Estimates, from a fitted model

For each compound: ML-estimated enthalpy of formation from the elements [eV/atom]; ML-estimated volume per atom [Å³/atom]; ML-estimated Debye temperature [K]; ML-estimated bulk modulus B [GPa]; ML-estimated T_m [kelvins]
CsLuF4 is -3.9 18.31 233 43.1 1200
Li$_5$C$_3$O$_{10}$ is -1.9 9.70 497 38.7 770
YCo is -0.17 20.0 292 78 1400
Ni$_2$AsLiSe$_5$ is -0.45 20.0 225 46.1 920
Fe$_2$Ti$_4$N is -0.73 13.05 491 198 1800
Cu0.92Cr1.47Bi0.6S4 is -0.67 18.45 297 77 1300
Hf0.84Y0.16O1.909 is -3.8 11.87 458 186 2500
Y2SeO2 is -3.6 17.14 415 114 2300
AgF$_3$ is -1.0 13.76 212 21.4 500
OsSi$_3$ (#136) is -0.24 13.94 476 186 1700
Tl2Ga8C3O11 is -1.6 14.17 373 99 1500
PtV$_8$Al$_{22}$Y is -0.34 15.26 558 126 1700
BPt$_6$ is -0.08 14.06 222 265 1600
Rb3WNO3 is -1.8 21.9 184 27.7 1100
Ni2PHO5 is -1.8 10.02 521 100 1400
H3WN3 is -0.15 10.83 289 27.3 620
Nd$_{0.9}$Y$_{0.1}$CoO$_{2.985}$ (#62) is -2.6 10.80 487 179 2000
GaTi$_4$KN$_6$ is -1.4 12.54 553 138 2000
Sn$_3$Mg$_5$ is -0.23 25.7 307 40.4 980
LaGe2 (Fd-3m) is -0.70 23.4 236 71 1500
Si$_2$Os$_5$ is -0.15 13.45 344 329 2200
Sn$_3$Ca$_5$ is -0.71 31.2 262 38.8 1500
PrRbO$_2$ is -2.9 18.94 320 75 2000
Al$_3$Ba is -0.27 25.1 322 45.7 1300
ReCe (#221) is -0.08 22.5 162 102 1700
Si0.28Ge0.72 is -0.03 21.9 413 81 1100
In3W is 0.14 21.5 234 95 1300
Al$_3$CS$_3$ is -1.0 18.12 475 64 1600
Na$_2$BeAs$_2$Se$_5$ is -0.64 24.6 186 22.0 740
Ti$_3$Mg$_2$ is 0.01 19.32 407 74 1300
AgSSbCl$_2$ is -0.62 24.3 173 27.6 640
Tl$_2$Se$_3$ is -0.23 28.1 125 22.2 650